ML estimates for known or invented materials.

compound	functional	remark	valence band offset of the first layer with respect to the second layer [eV]
Ge/SiGe (Ge fraction 0.40625) interface, strained to Ge (110)	ML-HSE06 + SOC	this method failed a lab check	0.4
ZnSeTe (Te fraction 0.0625)/SiSn (Sn fraction 0.125) interface, strained to InP (001)	ML-HSE06 + SOC	this method failed a lab check	-0.9
Si0.6875Ge0.3125/In0.1875Al0.0625Ga0.75As on Ge(001)	ML-HSE06 + SOC	this method failed a lab check	0.1
AlAsP (P fraction 0.5625)/Si0.125Ge0.75Sn0.125 interface, strained to GaAs (110)	ML-HSE06 + SOC	this method failed a lab check	-1.6
AlGaAs (Al fraction 0.9375)/GaAsP (P fraction 0.5625) interface, strained to GaP (001)	ML-HSE06 + SOC	this method failed a lab check	-0.2
InGaAs (In fraction 0.1875)/In0.75Al0.125Ga0.125P interface, strained to GaAs (001)	ML-HSE06 + SOC	this method failed a lab check	0.5
InAlP (In fraction 0.625)/SiGe (Ge fraction 0.46875) interface, strained to Si0.25Ge0.75 (001)	ML-HSE06 + SOC	this method failed a lab check	-0.7
In0.625Ga0.375As0.875P0.125/InAlP (In fraction 0.75) interface, strained to In0.375Al0.625As (001)	ML-HSE06 + SOC	this method failed a lab check	0.6